Machine-learning estimates (not simulated directly).

With an ML model of a dielectric-dependent hybrid + SOC, we obtain for the interface of β-Ga2O3 with β-AlGaO3, pseudomorphic on β-Al0.75In0.25GaO3(−201) (remark: this method failed a lab check) a conduction-band offset (β-AlGaO3 minus β-Ga2O3) of 0.83 eV. With ML-r2SCAN, we obtain for tetragonal Ce2NBr3 in I41/a, No. 88 (remark: without LO-TO splitting) a maximum zone-center phonon frequency (no LO-TO splitting) of 510 cm⁻¹. With ML-r2SCAN, we obtain for a-SiO2/(Ag,Nd)Ox/a-HfO2 (Ag:Nd = 75:25 in the interlayer) (remark: a learned potential made the glass; this method failed a lab check; the HfO2 is largely crystalline) a Vth shift of -0.888 V. With ML-r2SCAN, we obtain for monoclinic FrSi(P2O7)F in P21, No. 4 (300 K) a phonon thermal conductivity of the isotopically pure crystal of 2.05 W/(m·K). Calculations on the (100) face of cubic cesium hexafluoronickelate(IV) in Fm-3m, No. 225 (from the bulk band edges) with ML-HSE06 yield an ionization energy of 9.07 eV. With ML-r2SCAN, we obtain for monoclinic Sr2Y(CO3)F5 in P2/c, No. 13 (300 K) a phonon thermal conductivity of the isotopically pure crystal of 1.59 W/(m·K). With ML-r2SCAN, we obtain for monoclinic Sr4NiPdF12 in C2/m, No. 12 (300 K) a phonon thermal conductivity of the isotopically pure crystal of 1.66 W/(m·K). Calculations on cubic K2AgRhCl6(100) surface in Fm-3m, No. 225 with ML-r2SCAN yield a surface formation energy of 0.25 J m-2. With ML-r2SCAN, we obtain for monoclinic SrMg3(P2O7)2 in P21/c, No. 14 a mh of 11.4 m_0. Calculations on Mg on Cd's site in MgCd4Se5 in R3m (in the growth that favours it most) with ML-r2SCAN+rVV10 with HSE06 band edges (remark: further charges may be stable) yield a formation energy ΔEf with the Fermi level at the center of the bandgap of -0.01 eV. Calculations on rhombohedral Y4N3(10-11) surface in R3m, No. 160 with ML-RPBE yield a nitrogen adsorption energy calculated with the RPBE functional of -1.96 eV. With ML-r2SCAN, we obtain for Ba6ErTi(BO3)6 in R-3 (temperature: 300) an isotropic average of the lattice thermal conductivity tensor at 300 K without isotopic disorder (phonon Boltzmann equation, r2SCAN meta-GGA) of 1.71 W/(m·K).